| compound | symmetry | theory | result |
|---|---|---|---|
| CoScN₂(101) surface | I-42d | ML-r2SCAN meta-GGA | surface formation energy 1.6 J/m^2 |
| NiCoS₄ | P2₁/c | ML-r2SCAN meta-GGA | ħω_p 2.0 eV |